Estimates, from a fitted model

ML-estimated static dielectric constant:
Ba3I4Cl2 8.8
BaTi2CaO6 594
tetragonal MnCo4Li2O12 (P4/nbm) 11.1
Rh2GeO5 10.4
Ca2PrPN4 19.0
H4KN2NaO6S2 5.6
Sr2Yb0.95Ho0.05NbO6 29.2
Ca0.37Ba0.63MnO3 27.1
Sc0.11Ga0.89N 10.9
hexagonal CdHN (P6/m) 11.6
Sc2CaBa2O6 21.9
CsSbTeSe6 20.1
Be0.3Mg0.7O 9.5
Ti0.2425Mn0.0075Zr0.25Hf0.25Sn0.25O2 27.4
FeDySe3 20.6
Ba4Bi2N4O 27.0
Pr2FeNiO6 23.0
V8Si2Ag2O17 11.6
Cd9SrP6SO28 10.6
NbLaCa2O6 30.5
NaBaF3 11.2
AsF3 8.4
CuSi(OH)6 5.7
Nd7Se6Cl9 15.0